Estimates, from a fitted model

For each compound: ML-estimated static dielectric constant; ML-estimated atomic volume [Å³/atom]
BH$_5$Zn, 5.8 10.05
BaO$_{14}$P$_4$Rh$_2$, 7.0 12.80
BCrO$_4$Sn (Pnma, orthorhombic), 14 11.59
Sr$_2$HoSb$_{0.25}$Nb$_{0.75}$Pr$_{0.018}$O$_{6.036}$, 24 14.09
Cl$_2$H$_4$I$_2$N$_{12}$O$_2$S$_4$ (P-1, triclinic), 5.5 16.15
Be$_{0.2}$Ni$_{0.8}$O, 11 8.78
PbSn$_{0.61}$Ti$_{0.39}$O$_3$, 661 13.29
CoS$_7$Si$_2$Sr$_2$, 9 22.7